Estimated by a model fitted to DFT

crystal	symmetry	system	method	remark	result
baddeleyite-type hafnium dioxide	-	Mg_{Hf}-O_{i} complex	ML-predicted HSE	-	complex binding energy ((Mg_{Hf}–O_{i})^2- from Mg_{Hf}^2- + O_{i}^0, > 0 is attractive) 0.6 eV
HfZrO4	Pc	K on Hf's site next to P on O's site, an ordered alloy	ML-HSE	-	complex binding energy ((K_{Hf}–P_{O})^4- from K_{Hf}^3- + P_{O}^-, > 0 is attractive) -0.37 eV
α-aluminium oxide	-	Be_{Al}-Co_{i} complex	ML-predicted HSE	-	complex binding energy (Fermi level at the conduction band minimum, > 0 is attractive) 0.22 eV
3C-carborundum	-	interstitial Ti (Ti_{i}) diffusion, q=+2	estimated r²SCAN	-	migration barrier 2.58 eV
monoclinic zirconium oxide	-	interstitial Mo (Mo_{i}) diffusion, q=0	ML-estimated r²SCAN	-	migration barrier 2.58 eV
GaP	F-43m	Si migration by the interstitial mechanism, zinc-blende, charge +2	ML-estimated r²SCAN	-	migration barrier 1.17 eV
hexagonal boron nitride	-	F_{N}-Zr_{B} complex	ML-predicted HSE	-	complex binding energy (Fermi level at the valence band maximum, > 0 is attractive) -0.27 eV
zinc(II) oxide	-	C_{O}-Sc_{Zn} complex	estimated HSE	-	complex binding energy ((C_{O}–Sc_{Zn})^5+ from C_{O}^4+ + Sc_{Zn}^+, > 0 is attractive) -1.62 eV
gallium(III) arsenide	-	In_{Ga}-F_{i} complex	ML-estimated HSE	-	complex binding energy (neutral pair from neutral constituents, > 0 is attractive) 0.01 eV
cubic diamond (carbon)	-	V_{C}-F_{i} complex	surrogate HSE	shallow levels aren't counted	E(0/−) - E_VBM 1.56 eV
CuAu-type GaInAs2	-	F_{As}-H_{i} complex, an ordered alloy	ML-HSE	-	complex binding energy (neutral pair from neutral constituents, > 0 is attractive) 1.14 eV
wurtzite AlN	P63mc	S on N's site next to interstitial O	ML-predicted HSE	-	complex binding energy (neutral pair from neutral constituents, > 0 is attractive) 2.5 eV
InGaZnO4	P2/m	Be on Zn's site next to Ti on Ga's site, an ordered alloy	ML-HSE	-	complex binding energy ((Be_{Zn}–Ti_{Ga})^+ from Be_{Zn}^0 + Ti_{Ga}^+, > 0 is attractive) 0.11 eV
germanium	-	Cu_{Ge}-F_{i} complex	ML-estimated HSE	-	complex binding energy (Fermi level in the middle of the gap, > 0 is attractive) 0.38 eV
α-quartz SiO2	P3221	Ca on Si's site next to Sn on Si's site	ML-HSE	-	complex binding energy (neutral pair from neutral constituents, > 0 is attractive) 0.88 eV
c-indium sesquioxide	-	As_{O}-Si_{In} complex	ML-HSE	-	complex binding energy ((As_{O}–Si_{In})^0 from As_{O}^- + Si_{In}^+, > 0 is attractive) 1.34 eV
β-gallia	-	vacancy-assisted diffusion of substitutional Sr on Ga sites, q=-4	ML-estimated r²SCAN	-	migration barrier 2.34 eV
cubic Y2O3	Ia-3	Hf on Y's site next to P on O's site	ML-predicted HSE	-	complex binding energy (Fermi level at the conduction band minimum, > 0 is attractive) 0.52 eV